ZnTe(111)B on top of LaScO3(111); ML-r2SCAN+rVV10 with HSE06 band edges; ΔE_v (ZnTe relative to LaScO3): 2.34 eV
magnesium scandium nitride MgSc4N4 (I4/m); ML-r2SCAN, quasi-harmonic to first order; average linear CTE at room temperature (r2SCAN): 8.0 ppm/K
strontium palladium phosphide SrPd2P2 (P4/mmm); ML-r²SCAN; electron-phonon resistivity at 300 K: 19.2 μΩ-cm
Y3RuSb4 (P4/nmm), (102) surface; ML-RPBE; ΔE_O (RPBE): -1.30 eV
C24H20BRb (rubidium tetraphenylborate) (I-42m); ML-r2SCAN+rVV10; ΔE_f: -0.02 eV per atom
lithium scandium indium chloride LiScIn2Cl6 (Fm-3m), (111) surface; ML-r2SCAN+rVV10; valence band maximum below the vacuum level: 6.38 eV
Co16Ti47Ga (Cm); ML-r²SCAN; incompressibility: 137 GPa
crystalline W3Al on amorphous ZrO2 with 7 O/nm² between them; ML-r²SCAN (remark: a learned potential made the glass; this method failed a lab check); gate electrode EWF: 4.11 eV
zirconium aluminum nitride Zr2AlN (P-4m2); ML-GGA-PBEsol; predicted energy band gap: 0.00 eV
Ni host with Ti solute at T = 600 K; ML-r²SCAN; GB segregation free energy: -0.40 eV
Ca2BaAgGa2In3 (Amm2); ML-r²SCAN; free-carrier plasma frequency: 3.68 eV
Ti4SnW5Se12S6 (C2); ML-r²SCAN; m_h: 1.24 m_0
scandium niobium germanide Sc2NbGe2 (P4/mbm); ML-r²SCAN; rigidity modulus: 77 GPa
ZrSiO4(100) on top of InPS4(100); ML-r2SCAN+rVV10 with HSE06 band edges; ΔE_v (ZrSiO4 relative to InPS4): -1.82 eV
BeAsBi (P41212); ML-HSE; predicted energy band gap: 0.79 eV
Pt3Te4/O-terminated diamond(110) Schottky contact; ML-r²SCAN; interface energy E_int: 2.21 J/m2
Pb3Bi on amorphous HfO2; ML-r²SCAN (remark: a learned potential made the glass); unrelaxed work of separation: 0.25 J/m2
amorphous Y-B-P (13 at.% B and 7 at.% P, balance Y); ML-r²SCAN (remark: a learned potential made the glass; the modulus is about 15% above a fully relaxed glass's); elastic modulus: 45.5 GPa
K-ended cubic perovskite-structured KMgF3(001)/Ba(110) interface; ML-r2SCAN+rVV10 with HSE06 band edges; Schottky barrier Φ_n: 1.89 eV
In in Ni at 450 K; ML-r²SCAN; GB segregation free energy: -0.74 eV
Ca2Pt4Si3As (P-4m2); ML-r²SCAN; predicted energy band gap: 0.00 eV
Ta3Si (Pm-3m), (100) surface; ML-r²SCAN; electron work function: 4.14 eV
amorphous Si46Hf32Zr22 oxynitride with 50% N; ML-r2SCAN with HSE06's shift (remark: a learned potential made the glass; this method failed a lab check); predicted band gap energy by the Tauc method: 3.59 eV
ZrSc4TaAl6Pt6 (P41); ML-r²SCAN; free-carrier plasma frequency: 2.33 eV
GaAs/GaSb heterojunction (substrate: InP(001)); ML-HSE06 with spin–orbit coupling (remark: this method failed a lab check); ΔE_v (GaAs relative to GaSb): -0.66 eV
SrSnO3 (I4/mcm), La on Sr's site; ML-HSE (remark: further charges may be stable); ε(1+/0) − E_v: 3.50 eV
Hf/SiGe(100) Schottky contact; ML-r²SCAN; interface energy E_int: -0.95 J/m2
wolframite-structured InTaO4(010)/Cu3Au(111) interface; ML-r2SCAN+rVV10 with HSE06 band edges; Schottky barrier Φ_n: 2.10 eV
Rb21ZrV2Ni14O40 (P-1); ML-r2SCANh; ΔE_f: -1.55 eV per atom
Hg0.0625Zn0.9375S0.375Te0.625/ZnTe heterojunction (substrate: InP(001)); ML-HSE06 with spin–orbit coupling (remark: this method failed a lab check); ΔE_v (Hg0.0625Zn0.9375S0.375Te0.625 relative to ZnTe): -0.36 eV
amorphous Si-Se-S-As (35 at.% Se, 13 at.% S and 7 at.% As, balance Si); ML-r2SCAN+D3 (remark: a learned potential made the glass); per-atom formation energy: -0.30 eV per atom
K2Rb2In2Ga3F19 (R-3m); ML-DD-RSH-CAM with spin-orbit coupling; predicted energy band gap: 11.11 eV